# Machine-learning estimates for known or invented materials

* Cs2HgSnS4 (P21/c): ML-r2SCAN and r2SCAN+rVV10 electronic contribution to the dielectric constant 4.23
* Li2VO2(PO4) (C2): ML-r2SCAN electronic contribution to the dielectric constant 3.09
* CaSnGe2O7 (C2): ML-r2SCAN electronic contribution to the dielectric constant 3.35
* Sr2YGaTe5 (Cmc21): ML-r2SCAN electronic contribution to the dielectric constant 7.81